## HfB₂(0001) (P6/mmm) grown on CaB₂O₄(001) (Pbcn)
ML-r2SCAN+rVV10 results
remark: this method failed a lab check
ideal work of separation (W_sep): 1.17 J/m^2

## amorphous SiO2/HfO2 with an oxide layer of 50% Mo and 50% Ta
ML-r2SCAN results
remark: a learned potential made the glass; this method failed a lab check; the HfO2 is largely crystalline
V_t shift: -0.286 V

## TaInO₄ (space group Cmcm, No. 63), vacancy-mediated O self-diffusion, ion charge: -2, path: the easiest
ML-r2SCAN on a learned potential's paths results
migration barrier E_m: 1.09 eV

## PuZnCsSe₃ (space group Cmcm, No. 63)
ML-r2SCAN+rVV10 results
ΔE_f: -1.53 eV/atom

## Ru₄Zn₃Sc (space group Pmmm, No. 47)
ML-r2SCAN results
unscreened plasma frequency: 4.74 eV

## Cr₂AgF₇ (101) (space group Imma, No. 74), from the bulk band edges
ML-HSE06 results
ionization potential: 7.83 eV

## CuSe₂(010) (Pnnm) contact on CaCO₃(10-14) (R-3c)
ML-r2SCAN+rVV10 with HSE06 band edges results
remark: this method failed a lab check
n-SBH: 4.70 eV

## RhPS (space group Pca2₁, No. 29)
ML-HSE06 results
predicted band gap: 2.18 eV

## NiGe(001) (Pnma) contact on BAs(111)B (F-43m)
ML-r2SCAN+rVV10 with HSE06 band edges results
remark: this method failed a lab check
n-SBH: 1.49 eV

## SrCaTi2O6 (space group Amm2)
ML-r2SCAN results
static ε_r: 39.2

## MgGeN₂ (space group I-42d, No. 122)
ML-r2SCAN results
valence-band hole effective mass: 1.22 m_e

## V12AuGe3 (space group P-31m)
ML-r2SCAN results
predicted band gap: 0.00 eV

## InCd₂LiSe₄ (space group I-42m, No. 121)
ML-GW (G₀W₀@r2SCAN) results
predicted band gap: 2.43 eV

## amorphous As₁₈S₆₂Se₂₀
ML-r2SCAN+D3 results
remark: a learned potential made the glass
predicted electronic band gap ignoring tail states: 2.01 eV

## SrSnO₃(010) (Pnma) grown on CuPdS₂(11-20) (P6₃/mmc), fit 3
ML-r2SCAN+rVV10 results
remark: this method failed a lab check
ideal work of separation (W_sep): 1.03 J/m^2

## Rh(111)–ZrO₂(001) (tetragonal zirconia structure) interface
ML-r2SCAN+rVV10 with HSE06 band edges results
n-SBH: 1.78 eV